Estimated by a model fitted to DFT

| compound | space group | system | theory | energy gain upon N_O(+1) + N_O(+2) → N_O–N_O(+3) [eV] |
|---|---|---|---|---|
| monoclinic HfO2 | P21/c | substitutional N on the O site next to N at a site normally held by O | ML-HSE06 | 3.45 |